Values estimated by a neural network (not simulated directly):

## Mn₈O₄₈SbTe₈Y₇ in P1̄
ML-r2SCAN+U results
effective mass of electrons: 4.9 m_0

## a-ZrO₂–crystalline NbVC₂ interface
ML-r2SCAN results
remark: a learned potential made the glass
ideal work of separation with unrelaxed surfaces: 1.51 J m-2

## a-Si₃₀.₃Ta₃.₇O₅₈.₁N₇.₉
an ML model of a learned potential results
specific mass: 2.91 g/cc

## interface of β-AlGaO₃ with β-Ga₂O₃ on β-In₀.₂₅Ga₁.₇₅O₃(001)
an ML model of a dielectric-dependent hybrid + SOC results
remark: this method failed a lab check
band offset VBM(β-AlGaO₃) − VBM(β-Ga₂O₃): -0.09 eV